Surrogate-model predictions

surrogate hybrid DFT (HSE06) run on diamond (C), complex formed by substitutional In and an O interstitial finished: binding energy (positive if they attract) (In_C(-1) + O_i(-2) → In_C–O_i(-3)) = -0.27 eV
estimated hybrid DFT (HSE06) run on h-BN, complex formed by an In substitutional on B and a H interstitial finished: binding energy (positive if they attract) (In_B(0) + H_i(+1) → In_B–H_i(+1)) = 1.3 eV
surrogate hybrid DFT (HSE06) run on 4H-SiC (space group P6_3mc), complex formed by an As substitutional on C and a N substitutional on C finished: binding energy (positive if they attract) (between neutral defects) = 0.43 eV
ML-DFT (r2SCAN) run on ZnSe (space group F-43m), Ru migration by the interstitial mechanism, zinc-blende, charge +1 finished: migration barrier = 0.65 eV
ML-hybrid DFT (HSE06) run on Si3N4 (space group P6_3/m), diffusion of interstitial Pd, β-phase, q=+1 finished: migration barrier = 0.29 eV
surrogate hybrid DFT (HSE06) run on AlN, complex formed by a Hf substitutional on Al and a Sn substitutional on Al finished: binding energy (positive if they attract) (Fermi level at the conduction band's bottom) = 1.27 eV
estimated hybrid DFT (HSE06) run on HfO2 (space group Pca21), In on Hf's site next to interstitial Hf finished: binding energy (positive if they attract) (In_Hf(-1) + Hf_i(-3) + e⁻ → In_Hf–Hf_i(-5)) = 0.32 eV
ML-hybrid DFT (HSE06) run on GaP (space group F-43m), Se migration by the vacancy mechanism, zinc-blende, on P's site, paired with a vacancy of P, charge +2 finished: migration barrier = 2.81 eV